Surrogate-model predictions for real and hypothetical materials (not simulated directly)

ML-r2SCAN+rVV10 run on amorphous bismuth tungsten tin hafnium oxide (W/(Bi+W+Sn+Hf) = 0.31, Sn/(Bi+W+Sn+Hf) = 0.18, Hf/(Bi+W+Sn+Hf) = 0.12) (remark: a learned potential made the glass) finished: E_form = -2.07 eV atom⁻¹
ML-r2SCAN+rVV10 run on (100)-oriented LaTa3O9 surface (#63) finished: ionization potential = 6.96 eV
ML-HSE06 with spin–orbit coupling run on ZnS0.625Te0.375–Al0.3125Ga0.6875As0.6875Sb0.3125 heterointerface, pseudomorphic on Si(001) (remark: this method failed a lab check) finished: valence band offset (ZnS0.625Te0.375 relative to Al0.3125Ga0.6875As0.6875Sb0.3125) = -0.83 eV
ML-r²SCAN run on HfZr2Rh3PdSb4 (Pm) finished: estimated Eg = 0.00 eV
ML-r²SCAN run on crystalline W3NbC4 on amorphous HfO2 with 7 O/nm² between them (remark: a learned potential made the glass) finished: unrelaxed work of adhesion = 2.56 J/m2
ML-r2SCAN+U run on (101)-oriented Ca2FeOsO6 surface (#1) finished: ionization potential = 4.28 eV
ML-r²SCAN run on amorphous Co-Fe-B (36 at.% Fe and 15 at.% B, balance Co) (remark: a learned potential made the glass) finished: E_form = 0.03 eV atom⁻¹
ML-r²SCAN run on TiMnPtGa (#216) finished: estimated Eg = 0.00 eV
ML-r²SCAN run on La3CuO (Pnma) finished: plasma frequency ωp = 2.09 eV
ML-r2SCAN+rVV10 run on CsKCd2P2 (P-3m1) (remark: without LO-TO splitting) finished: ω_max(Γ) = 267 cm^-1
ML-r2SCAN+rVV10 run on amorphous Al47Cu35B18 oxide (remark: a learned potential made the glass) finished: Young modulus = 102 GPa
ML-r2SCAN+rVV10 run on K4CoP2S8 (#2) finished: G = 9.3 GPa